Rough figures, taken from calculations and perturbed at random

| Crystal | Space group | System | Method | Result |
|---|---|---|---|---|
| monoclinic HfO2 | P21/c | C on O's site next to a vacancy of O | approximate HSE06 hybrid DFT | binding energy (positive if they attract) (C_O(+2) + v_O(+2) → C_O–v_O(+4)) -0.01 eV |
| 4H-SiC | P6$_{3}$mc | F$_{\mathrm{i}}$-Mg$_{\mathrm{Si}}$ associate | approximate HSE06 hybrid DFT | transition level above valence band (0/-1) 1.36 eV |
| α-quartz GeO$_{2}$ | - | interstitial boron (B$_{\mathrm{i}}$) diffusion, 1+ charge state | approximate HSE06 hybrid DFT | migration barrier (in all three dimensions) 3.21 eV |
| wurtzite GaN | P6$_{3}$mc | Ge$_{\mathrm{Ga}}$-C$_{\mathrm{Ga}}$ associate | approximate HSE06 hybrid DFT | binding energy (positive if they attract) (C_Ga(+1) + Ge_Ga(+1) → C_Ga–Ge_Ga(+2)) -0.05 eV |